Estimates from a network trained on simulations for real and hypothetical materials:

Compound & Space group & Method & Electronic polarisability [Å³ per formula unit] \\
\hline
Mn₃Be₂VCd₄Te₁₀ & P6₃/mmc & ML-HSE06 hybrid DFT & 84 \\
SrAu₂F₈ & P2₁/c & ML-HSE06 hybrid DFT & 13.1 \\